Crystal	Symmetry	System	Functional	Remark	Result
Ac3 Br1 I13 Na1 Sn2	Cmmm	-	ML-r²SCAN	-	CBM effective mass 0.78 m_e
a-La₂O₃-SiO₂-B₂O₃ (molar ratio 31.4:57.1:11.4)	-	-	ML-r2SCAN+rVV10	a learned potential made the glass	Young's modulus E 71 GPa
Cu1 Ni1 Sc2	Amm2	-	ML-r²SCAN	-	shear modulus 27.2 GPa
Na1 O8 Se2 Tl3	P-3m1	-	ML-r²SCAN	-	enthalpy of formation -1.07 eV per atom
O9 Sb2 Zn4	P3	-	ML-HSE	-	predicted energy gap 2.98 eV
Te18 Th17	P4mm	-	ML-r2SCAN+D3	-	K_0 72 GPa
a-ZrO₂-HfO₂-Y₂O₃ (molar ratio 46:39.1:14.9)	-	-	ML-r2SCAN with HSE06's shift	a learned potential made the glass; this method failed a lab check	predicted optical gap E_opt from Tauc extrapolation 5.26 eV
ruthenium in palladium at 600 K	-	-	ML-r²SCAN	-	Gibbs energy of GB segregation -0.16 eV
(100)-oriented Ge9 Ni3 Pu10 Zn3 surface	I4₁22	-	ML-r²SCAN	-	surface formation energy 1.18 J m⁻²
Fm-3m NaBr(100) on F-43m InP(110)	-	-	ML-r2SCAN+rVV10	this method failed a lab check	work per unit area to separate the interface into two free surfaces 0.30 J m⁻²
Al4Zn9Ga4Sn5	R3m	Zn migration by the interstitial mechanism, path: the easiest	ML-r2SCAN on a learned potential's paths	-	E_mig 0.32 eV
O3 V1 Zr1	R-3	-	ML-r2SCAN+U	-	predicted energy gap 2.04 eV
a-Al₂O₃-ZrO₂-La₂O₃ (molar ratio 39.4:48.5:12.1)	-	-	ML-r²SCAN	a learned potential made the glass	ε_s 16.2
amorphous As23Ge13Si4Se30Te30	-	-	an ML model of a learned potential	-	mass density 4.59 g/cm^3
S9 V2 Zr7	P3m1	-	ML-GGA-PBEsol	-	predicted energy gap 0.00 eV
Im-3m Mo(100) on Fm-3m HgF2(111), fit 3	-	-	ML-r2SCAN+rVV10 with HSE06 band edges	this method failed a lab check	electron injection barrier -0.22 eV
(10-2)-oriented B2 H2 O5 Sr1 surface	P2₁	from the bulk band edges	ML-r²SCAN	-	ionization potential (IP) 6.50 eV
a-Se₆₀In₃₄As₆	-	-	ML-r2SCAN+rVV10	a learned potential made the glass	Young's modulus E 31.3 GPa
Ce2 Cu15 Zn2	R-3m	-	ML-r²SCAN	-	plasma frequency 3.11 eV
silica (SiO₂)	P4₂/mnm	(110)-oriented surface	ML-r²SCAN	-	DFT-r2SCAN adsorption energy of atomic oxygen 3.09 eV
(316)-oriented Al2 Au7 Hg1 surface	I4/mmm	-	ML-r²SCAN	-	surface formation energy 0.79 J m⁻²
film of strontium fluoride (110) (Fm-3m) on silicon disulfide (010) (Ibam)	-	-	ML-r2SCAN+rVV10 with HSE06 band edges	-	VBM of SrF₂ relative to SiS₂ -1.86 eV
TlHfTe	I4/mmm	(102) surface	ML-r²SCAN	-	E_vac − E_F 3.90 eV
a-Sc₀.₆Ta₀.₄O₁.₉–silicon interface	-	-	ML-r2SCAN with hybrid band edges	a learned potential made the glass; this method failed a lab check	electron barrier height 1.06 eV